Surrogate-model predictions

At the ML-HSE06 level, the Ga_i defect immediately neighbouring Se on the O sublattice in monoclinic Ga2O3 (remark: shallow levels aren't counted) shows a +5/+3 transition level relative to the CBM (downward) of 3.47 eV.
According to ML-HSE06, Zn on the Y sublattice as a nearest neighbour of Ge substituting for Y in cubic Y2O3 (space group Ia-3) (remark: shallow levels aren't counted) has a transition level below conduction band (+2/+1) of 4.89 eV.
At the ML-HSE06 level, Mg at a site normally held by Ga adjacent to Sr occupying one Ga site in zinc-blende GaAs (remark: shallow levels aren't counted) shows a CBM-referenced depth of ε(0/-1) of 1.07 eV.
At the estimated HSE06 level, the Cd_Si-K_i complex in α-quartz SiO2 (remark: shallow levels aren't counted) shows a -1/-3 thermodynamic level below the CBM of 0 eV.